monoclinic sodium cobalt bismuth oxide NaCo2Bi2O8 [P2/m]; ML-r2SCAN+U; energy of the lowest non-ferromagnetic order relative to the ferromagnetic state: -5 meV per magnetic atom
orthorhombic gadolinium silicide Gd2Si3 [Cmcm]; ML-r2SCAN meta-GGA; energy of the lowest non-ferromagnetic order relative to the ferromagnetic state: -12 meV per magnetic atom